# Values estimated by a neural network for materials that may not exist (not first-principles results)

Calculations on ZnS(110) contacted by Hf₃Si₂ with ML-r2SCAN meta-GGA yield an interfacial energy of 0.35 J/m².

Calculations on MgSr₄Ge₂N₆ in Fddd, No. 70 with ML-r2SCAN meta-GGA yield an ε(0) of 19.9.

Calculations on Y on the Hf site (Y_{Hf}) in Hf₂Y₂Sr₂O₉ in Pbcn, No. 60 with ML-r2SCAN with HSE06 band edges (remark: further charges may be stable) yield an ε(0/1−) − Ev of 1.20 eV.

With ML-r2SCAN+rVV10, we obtain for Sc₄ZnGe₂Bi₄S₁₆ in Cmcm, No. 63 a heat of formation of -1.07 eV/atom.

With ML-r2SCAN+rVV10, we obtain for NiSiSb2 in P-4 a heat of formation of -0.02 eV/atom.

With ML-r2SCAN+rVV10, we obtain for the (100) surface plane of TiK₂Te₄ in P1̄, No. 2 an ionization potential of 4.38 eV.

Calculations on amorphous Si59P19La11Na11 oxide with ML-r2SCAN+rVV10 (remark: a learned potential made the glass) yield a formation energy per atom of -2.91 eV/atom.

Calculations on the Fm3̄m Pd(100)/I4̄2d AgAlSe₂(101) interface with ML-r2SCAN+rVV10 with HSE06 band edges (remark: this method failed a lab check) yield a Schottky barrier to the conduction band of 1.08 eV.